{"compound": "monoclinic RbLuCuSe3", "space_group": "Cm", "method": "ML-r2SCAN+rVV10", "Drude plasma energy ħΩ_p [eV]": 1.91}
{"compound": "trigonal CaSnSeO6", "space_group": "P312", "method": "ML-GW (G0W0@r2SCAN)", "estimated electronic band gap [eV]": 5.34}
{"compound": "In0.625Al0.375As0.625Sb0.375/InAs on InAs(001)", "method": "ML-HSE06 + SOC", "remark": "this method failed a lab check", "valence band lineup (In0.625Al0.375As0.625Sb0.375 measured from InAs) [eV]": 0.17}
{"compound": "orthorhombic SrLa9Pa3Pb2SeS23", "space_group": "Immm", "system": "neutral Sr vacancy (VSr), strontium-rich environment", "method": "ML-r2SCAN+rVV10", "ΔEf [eV]": 6.43}
{"compound": "monoclinic ZnInFeTe2Se2", "space_group": "C2", "method": "ML-r2SCAN+rVV10", "B0 [GPa]": 35.1}
{"compound": "P-3m1 Ho2O2Se (0001) on F-43m CdTe (110)", "method": "ML-r2SCAN+rVV10", "remark": "this method failed a lab check", "interfacial work of separation [J/m²]": 0.30}
{"compound": "monoclinic C12H20F2PdN2O2", "space_group": "C2/c", "method": "ML-r2SCAN+rVV10", "electron effective mass [m0]": 10.6}
{"compound": "Rb4VSe4", "space_group": "I41/acd", "method": "ML-r²SCAN", "elastic shear modulus [GPa]": 8.0}
{"compound": "orthorhombic Zn5Ga5Ag14Sn2", "space_group": "Pmn21", "method": "ML-r²SCAN", "B0 [GPa]": 88}
{"compound": "amorphous 71HfO2·26.5Ta2O5·2.6La2O3", "method": "ML-r2SCAN with HSE06's shift", "remark": "a learned potential made the glass; this method failed a lab check", "estimated Tauc band gap [eV]": 4.90}
{"compound": "tetragonal V2Al5 (100)", "space_group": "P4/mbm", "method": "ML-r²SCAN", "surface energy [J/m²]": 1.75}
{"compound": "triclinic C13H16I2Br4O", "space_group": "P-1", "method": "ML-r2SCAN+rVV10", "estimated electronic band gap [eV]": 2.53}
{"compound": "amorphous 48.2GeO2·47.1TiO2·4.7Y2O3", "method": "ML-HSE06", "remark": "a learned potential made the glass", "estimated bandgap energy with band tails included [eV]": 4.39}
{"compound": "interface between VN and ZnO (000-1)", "method": "ML-r²SCAN", "specific interfacial energy [J/m²]": -1.00}
{"compound": "a-HfO2 with a crystalline TlZrN2 metal gate, interfacial oxygen 2 nm⁻²", "method": "ML-r²SCAN", "remark": "a learned potential made the glass", "unrelaxed work of separation [J/m²]": 2.88}
{"compound": "a-Nb18Si77H5 (2.418 g/cc)", "method": "ML-r²SCAN", "remark": "a learned potential made the glass", "static relative permittivity": 19.3}
{"compound": "monoclinic Ba2Cu2S3", "space_group": "C2/m", "system": "H at an interstitial site (H_i)", "method": "an ML model of the study of a defect (r2SCAN+rVV10, against HSE06's band edges)", "remark": "further charges may be stable", "mid-gap defect formation energy in the most favourable chemical-potential limit [eV]": 1.25}
{"compound": "CoIr3", "space_group": "I-43m", "method": "ML-r²SCAN", "elastic shear modulus [GPa]": 159}
{"compound": "Zn0.875Cd0.125O/In0.0625Al0.6875Ga0.25N interface, (0001) orientation, at the in-plane lattice constant of Al0.0625Ga0.9375N", "method": "ML-HSE06 + SOC", "remark": "this method failed a lab check", "conduction band lineup (In0.0625Al0.6875Ga0.25N measured from Cd0.125Zn0.875O) [eV]": 1.30}
{"compound": "monoclinic lanthanum phosphate", "space_group": "Cm", "system": "temperature: 300 K", "method": "ML-r²SCAN", "κL (isotopically pure) [W m-1 K-1]": 3.3}
{"compound": "hexagonal magnesium selenide", "space_group": "P63mc", "method": "ML-HSEsol", "static dielectric constant": 6.6}
{"compound": "ScBO3", "space_group": "R-3c", "system": "Mg on Sc's site", "method": "ML-r2SCAN with HSE06 band edges", "remark": "further charges may be stable", "(0/-) thermodynamic transition level above the valence band edge [eV]": 1.28}
{"compound": "rhombohedral Y2PO (0001)", "space_group": "R-3m", "method": "ML-r2SCAN+rVV10", "electron work function [eV]": 3.50}
{"compound": "orthorhombic Sc6PdRh2", "space_group": "Pmma", "method": "ML-r²SCAN", "E_f [eV per atom]": -0.65}
{"compound": "monoclinic C5I8ON2F4 (11-2)", "space_group": "C2/c", "method": "ML-r2SCAN+rVV10", "surface energy [J/m²]": 0.14}
{"compound": "a-La53Ge8Te30S9", "method": "ML-r2SCAN+D3", "remark": "a learned potential made the glass", "estimated gap without tail states [eV]": 2.22}
{"compound": "tetragonal ScCoGe", "space_group": "P4/nmm", "method": "ML-r²SCAN", "Drude plasma energy ħΩ_p [eV]": 2.43}
{"compound": "triclinic Sr8HfTi7O24", "space_group": "P-1", "method": "ML-HSE06", "E_f [eV per atom]": -3.31}
{"compound": "Fd-3m Fe3O4 (100) on P21/c Pb2O3 (10-1)", "method": "ML-r2SCAN+rVV10", "remark": "this method failed a lab check", "interfacial work of separation [J/m²]": 1.87}
{"compound": "monolayer Bi2Se3/TaS2 interface", "method": "ML-r2SCAN+rVV10", "unrelaxed work of separation W_sep [J/m²]": 0.27}
{"compound": "orthorhombic Ba4AuSe3", "space_group": "Pmmm", "system": "neutral Se vacancy (VSe), selenium-rich environment", "method": "ML-r2SCAN+rVV10", "ΔEf [eV]": 4.82}
{"compound": "triclinic Se5(PO4)4 (11-1)", "space_group": "P-1", "method": "ML-r2SCAN+U+rVV10", "ionization energy [eV]": 7.43}